Rough figures, taken from calculations and perturbed at random

crystal & space group & case & theory & remark & binding energy E_b (Mg(Hf)⁰ + Sr(Hf)⁻² → (Mg(Hf)-Sr(Hf))⁻², positive if bound) [eV] \\
\hline
monoclinic HfO2 & P21/c & Mg on Hf's site next to Sr on Hf's site & approximate HSE06 & the host may rearrange around Mg_Hf–Sr_Hf(-2) & 1.01 \\